Surrogate-model predictions

HfO2 (Pca21), Mg on Hf's site next to interstitial Mn | ML-estimated HSE06 (remark: shallow levels aren't counted) | (3-/2-) charge transition level above the VBM 5.05 eV
zircon-type hafnium silicate, complex formed by a lanthanum-for-hafnium substitution and a manganese-for-hafnium substitution | ML-HSE06 (remark: shallow levels aren't counted) | (3-/2-) charge transition level above the VBM 4.26 eV
corundum (aluminum oxide), complex formed by a gallium-for-aluminum substitution and a potassium-for-aluminum substitution | ML-estimated HSE06 (remark: shallow levels aren't counted) | (4-/2-) charge transition level above the VBM 8.1 eV
MgO (Fm-3m), Ga on Mg's site next to Hf on Mg's site | surrogate HSE06 (remark: shallow levels aren't counted) | (-/0) charge transition level above the VBM 6.15 eV
indium phosphide (InP), complex formed by a scandium-for-indium substitution and an indium-site vacancy | ML-predicted HSE06 (remark: shallow levels aren't counted) | (3-/2-) charge transition level above the VBM 1.02 eV
gallium nitride (GaN), complex formed by a lithium-for-gallium substitution and interstitial cobalt | ML-HSE06 (remark: shallow levels aren't counted) | (+/2+) charge transition level above the VBM 0.24 eV
monoclinic ZrO2 (P21/c), Be on Zr's site next to interstitial H | estimated HSE06 (remark: shallow levels aren't counted) | (-/+) charge transition level above the VBM 1.19 eV
bixbyite In2O3 (Ia-3), Cu on In's site next to Ga on In's site | ML-HSE06 (remark: shallow levels aren't counted) | (0/+) charge transition level above the VBM 0.6 eV
HfZrO4 (Pc), B on Zr's site next to F on O's site, an ordered alloy | ML-estimated HSE06 (remark: shallow levels aren't counted) | (4-/2-) charge transition level above the VBM 5.41 eV
rutile tin dioxide (P42/mnm), complex formed by a phosphorus-for-tin substitution and a tungsten-for-tin substitution | ML-estimated HSE06 (remark: shallow levels aren't counted) | (+/2+) charge transition level above the VBM 2.49 eV
CuAu-I ordered InGaAs2 (P-4m2), Nb on Ga's site next to P on Ga's site, an ordered alloy | ML-predicted HSE06 (remark: shallow levels aren't counted) | (0/+) charge transition level above the VBM 0.49 eV
cubic Y2O3 (Ia-3), Hf on Y's site next to P on O's site | ML-predicted HSE06 (remark: shallow levels aren't counted) | (0/+) charge transition level above the VBM 2.38 eV
alpha-quartz germania (P3121), complex formed by a tantalum-for-germanium substitution and interstitial manganese | ML-HSE06 (remark: shallow levels aren't counted) | (+/2+) charge transition level above the VBM 3.38 eV
rutile titanium dioxide, complex formed by a zinc-for-titanium substitution and interstitial vanadium | estimated HSE06 (remark: shallow levels aren't counted) | (+/3+) charge transition level above the VBM 0.49 eV
tungstenite (tungsten disulfide) (P63/mmc), complex formed by an iron-for-tungsten substitution and interstitial potassium | ML-estimated HSE06 (remark: shallow levels aren't counted) | (-/+) charge transition level above the VBM 0.48 eV
cubic boron arsenide (F-43m), complex formed by a germanium-for-boron substitution and a hafnium-for-boron substitution | ML-predicted HSE06 (remark: shallow levels aren't counted) | (0/+) charge transition level above the VBM 1.8 eV
C (Fd-3m), Ge on C's site next to Te on C's site | ML-estimated HSE06 (remark: shallow levels aren't counted) | (0/+) charge transition level above the VBM 3.18 eV
wurtzite AlN (P63mc), Ga on Al's site next to Mn on Al's site | surrogate HSE06 (remark: shallow levels aren't counted) | (0/+) charge transition level above the VBM 1.33 eV
monoclinic gallium(III) oxide, complex formed by a zinc-for-gallium substitution and interstitial sodium | ML-estimated HSE06 (remark: shallow levels aren't counted) | (0/+) charge transition level above the VBM 0.54 eV
aluminum arsenide (AlAs), complex formed by a manganese-for-aluminum substitution and a tungsten-for-aluminum substitution | estimated HSE06 (remark: shallow levels aren't counted) | (0/+) charge transition level above the VBM 0.89 eV
gallium phosphide (GaP), complex formed by a sodium-for-gallium substitution and a sodium-for-gallium substitution | estimated HSE06 (remark: shallow levels aren't counted) | (3-/2-) charge transition level above the VBM 1 eV
Si2N2O (Cmc21), As on Si's site next to O on N's site | estimated HSE06 (remark: shallow levels aren't counted) | (0/2+) charge transition level above the VBM 1.75 eV
4H-silicon carbide (P63mc), complex formed by a palladium-for-silicon substitution and interstitial copper | ML-predicted HSE06 (remark: shallow levels aren't counted) | (0/+) charge transition level above the VBM 0.57 eV
silicon (Si), complex formed by copper on a lattice site and tellurium on a lattice site | ML-estimated HSE06 (remark: shallow levels aren't counted) | (0/+) charge transition level above the VBM 0.29 eV